Estimated by a model fitted to DFT

Compound  Space group  System  Theory  Remark  Result
monoclinic HfO2  -  nearest-neighbor pair of interstitial Li and interstitial F  estimated HSE06  shallow levels aren't counted  +1/0 thermodynamic level (from VBM) 1.04 eV
SrTiO3  I4/mcm  Zn interstitial carrying total charge +3, tetragonal  ML-predicted r2SCAN  -  kinetic barrier to long-range diffusion 1.42 eV
wurtzite ZnO  -  extra N atom between lattice sites adjacent to one N atom in place of a host O atom  ML-predicted HSE06  -  energy released by the reaction N_O(0) + N_i(+2) → N_O–N_i(+2) 2.23 eV
4H-SiC  -  Be replacing a Si atom paired with a Lu atom occupying a C site  ML-estimated HSE06  shallow levels aren't counted  distance of the 0/-1 level below the conduction band 1.45 eV